Rough figures, taken from calculations and perturbed at random

Q: What does approximate HSE06 give for Be on Ga's site next to F on O's site in β-Ga2O3?
A: The pair binding energy (Be_Ga(0) + F_O(+1) → Be_Ga–F_O(+1)) is 0.51 eV.

Q: What does approximate HSE06 give for substitutional Ge on the Zr sublattice paired with Nb on the Zr site in monoclinic ZrO2?
A: The binding energy of the +1 complex is -0.31 eV.

Task: estimate the approximate HSE06 result for In occupying one Ga site as a nearest neighbour of the As vacancy in zinc-blende GaAs (remark: v_As can rearrange into a lower defect).
Answer: binding energy associated with In_Ga(0) + v_As(-1) + e⁻ → In_Ga–v_As(-2) 0.74 eV

Task: estimate the approximate HSE06 result for N on P's site next to N on P's site in zinc-blende InP in F-43m.
Answer: neutral complex dissociation energy -0.46 eV

Task: estimate the approximate HSE06 result for the indium vacancy next to interstitial hydrogen in bixbyite In2O3.
Answer: Fermi-level-dependent binding energy at the conduction band's bottom 2.45 eV

Task: estimate the approximate HSE06 result for the C_O-F_O pair in α-Al2O3 (remark: C_O–F_O(-1) has rearranged away from the named sites).
Answer: fixed-charge binding energy (q = -1) 1.36 eV

Task: estimate the approximate HSE06 result for the 1NN complex of an interstitial H atom with an extra H atom between lattice sites in hafnon, HfSiO4.
Answer: binding energy with the Fermi level at the valence band's top 0.05 eV

Q: What does approximate HSE06 give for a complex of substitutional Cu on the Zn sublattice and Si substituting for Zn in wurtzite ZnO in P63mc?
A: The binding energy (positive if they attract) (Cu_Zn(0) + Si_Zn(+2) → Cu_Zn–Si_Zn(+2)) is 0.63 eV.

Task: estimate the approximate HSE06 result for B at a site normally held by Si in the first coordination shell of the C-on-O substitution in alpha-quartz SiO2 in P3221.
Answer: binding energy of the 0 complex 3.59 eV

Q: What does approximate HSE06 give for Ge in place of one Si atom paired with Ge in place of one Si atom in 4H-SiC?
A: The binding energy evaluated at mid-gap is 0.1 eV.

Task: estimate the approximate HSE06 result for W on the Mo site beside Cl on the S site in bulk 2H-MoS2.
Answer: fixed-charge binding energy (q = 0) -0.45 eV

Task: estimate the approximate HSE06 result for the nearest-neighbour pair of an interstitial H atom and Si substituting for C in diamond (remark: Si_C–H_i(0) is lower with its parts further apart).
Answer: binding energy (positive if they attract) (between neutral defects) 0.14 eV